amorphous Mg41Ba26Te33
functional: ML-r2SCAN+rVV10
remark: a learned potential made the glass
density: 4.2 g/cm3

amorphous W0.72Ta0.19B0.09O2.77
functional: ML-r2SCAN+rVV10
remark: a learned potential made the glass
density: 5.5 g/cm3

Al38Hf18W44 glass
functional: ML-r2SCAN
remark: a learned potential made the glass
density: 12.2 g/cm3

amorphous Ge29S9Se62
functional: ML-r2SCAN+rVV10
remark: a learned potential made the glass
density: 3.9 g/cm3

B3Co64P22W11 glass
functional: ML-r2SCAN
remark: a learned potential made the glass
density: 9.6 g/cm3

amorphous As34Se28Te38
functional: ML-r2SCAN+rVV10
remark: a learned potential made the glass
density: 5.0 g/cm3

Ir6P14W80 glass
functional: ML-r2SCAN
remark: a learned potential made the glass
density: 16.6 g/cm3

amorphous Si53La47 oxide
functional: ML-r2SCAN+rVV10
remark: a learned potential made the glass
density: 4.5 g/cm3

amorphous Si83B7Al5Y5 oxide
functional: ML-r2SCAN+rVV10
remark: a learned potential made the glass
density: 2.4 g/cm3

amorphous Hf0.59Ge0.27Sr0.14O1.86
functional: ML-r2SCAN+rVV10
remark: a learned potential made the glass
density: 7.3 g/cm3

amorphous As34Ge11Sb10Se45
functional: ML-r2SCAN+rVV10
remark: a learned potential made the glass
density: 4.7 g/cm3

amorphous Al0.72B0.1Zr0.1Ca0.08O1.51
functional: ML-r2SCAN+rVV10
remark: a learned potential made the glass
density: 3.3 g/cm3

amorphous In0.59Si0.41O1.705
functional: ML-r2SCAN+rVV10
remark: a learned potential made the glass
density: 5.0 g/cm3

amorphous Al0.75Ta0.19Ti0.06O1.72
functional: ML-r2SCAN+rVV10
remark: a learned potential made the glass
density: 4.6 g/cm3

amorphous Y0.73Bi0.27O1.5
functional: ML-r2SCAN+rVV10
remark: a learned potential made the glass
density: 6.2 g/cm3

amorphous B0.76Ba0.24O1.38
functional: ML-r2SCAN+rVV10
remark: a learned potential made the glass
density: 3.4 g/cm3